Estimated by a model fitted to DFT

Q: What does estimated r2SCAN+rVV10 give for a film of Re(0001) on NiSi(011) (remark: this method has passed no lab check, and failed one on pairs that react)?
A: The ideal work of separation is 4.07 J/m2.

Task: estimate the estimated r2SCAN+rVV10 result for P-3m1 Ta2C(10-10) on Fm-3m CdO(100) (remark: this method failed a lab check: work of separation).
Answer: ideal work of separation 3.41 J/m2

Q: What does estimated r2SCAN+rVV10 give for a film of Hf2Ge(101) [I4/mcm] on PrH2(111) [Fm-3m]?
A: The ideal work of separation is 1.84 J/m2.

Q: What does estimated r2SCAN+rVV10 give for a film of Ca3WO6(10-1) [P21/c] on PrScO3(001) [Pnma]?
A: The ideal work of separation is 2.75 J/m2.

Q: What does estimated r2SCAN+rVV10 give for a film of LaRu2(100) [Fd-3m] on Co2MnGa(110) [Fm-3m]?
A: The ideal work of separation is 3.56 J/m2.

Q: What does estimated r2SCAN+rVV10 give for a film of Cu3Au(111) [Pm-3m] on SrF2(111) [Fm-3m] (remark: this method failed a lab check: work of separation)?
A: The ideal work of separation is 0.47 J/m2.

Q: What does estimated r2SCAN+rVV10 give for a film of YSi2(10-10) [P6/mmm] on LaCu2(10-10) [P6/mmm]?
A: The ideal work of separation is 2.78 J/m2.

Task: estimate the estimated r2SCAN+rVV10 result for Pm-3m LaB6(111) on Cmcm Zr3AlN(001).
Answer: ideal work of separation 2.19 J/m2

Q: What does estimated r2SCAN+rVV10 give for a film of TiW(100) [Fd-3m] [bcc (100)] on MgF2(110) [P42/mnm] (remark: this method failed a lab check: work of separation)?
A: The ideal work of separation is 0.97 J/m2.

Task: estimate the estimated r2SCAN+rVV10 result for Pm-3m SrHg(110) on P-3m1 Ta2C(01-11).
Answer: ideal work of separation 2.12 J/m2

Q: What does estimated r2SCAN+rVV10 give for a film of La(0001) [P63/mmc] on TaNi2(112) [I4/mmm]?
A: The ideal work of separation is 3.61 J/m2.

Task: estimate the estimated r2SCAN+rVV10 result for a film of Ir3Si(101) [I4/mcm] on Lu(0001) [P63/mmc].
Answer: ideal work of separation 4.98 J/m2